Task: estimate the ML-DFT (r2SCAN) result for BiO₃Rb (Pnma).
Answer: hole mass parallel to the c-axis 10.3 mₑ

Q: What does ML-r²SCAN + spin-orbit coupling give for Ba₃Cs₄Hg₃Na₆O₁₁ (C2/c)?
A: The α (VB spin splitting) is 0.0000 eV Å.

Task: estimate the ML-DFT (r2SCAN) result for AgBa₂Bi₂Ni (P6̄m2).
Answer: spectral width of the hyperbolic regime 0.168 eV

Q: What does ML-DFT (r2SCAN) give for Ir₇P₂Sb₂Y (I4/mmm)?
A: The product of bulk resistivity and mean free path (ρ0λ) along the optimal axis is 14.2 ×10⁻¹⁶ Ω m².

Q: What does ML-r²SCAN+rVV10 give for rhombohedral NaHF₂(011̄2) on a zinc-blende ZnTe(110) substrate?
A: The interfacial dipole is -0.94 eV.

Task: estimate the ML-DFT (r2SCAN) result for CaO₃Sn (Pm3̄m).
Answer: integrated intensity of the strongest infrared absorption band 1556 km/mol

Q: What does ML-r²SCAN+U give for Na6P3Cl5F10 (Cm)?
A: The zero-point energy (ZPE) is 46.1 meV per atom.

Task: estimate the ML-DFT (r2SCAN) result for CaSn6N8 (Imm2).
Answer: longitudinal e_max 1.27 C/m²

Task: estimate the ML-DFT (r2SCAN) result for Pt3Cd5 (I4/mcm).
Answer: mean imaginary dielectric constant ε₂ due to interband transitions at wavelengths of 800 to 2500 nm 35.8

Q: What does ML-DFT (r2SCAN) give for CaSiN2 (P21/c)?
A: The vibrational free energy at 50 K is 87.1 meV per atom.

Q: What does ML-r²SCAN+rVV10 give for Pt(111) on Hf-ended HfB2(0001) (aluminium diboride structure)?
A: The interfacial separation is 2.25 Å.

Task: estimate the ML-r²SCAN+rVV10 with HSE06 band edges result for Mn on Cd's site in Cd3Se2S (Cc) (in the growth that favours it most) (remark: further charges may be stable).
Answer: formation energy at the VBM for charge state 0 0.05 eV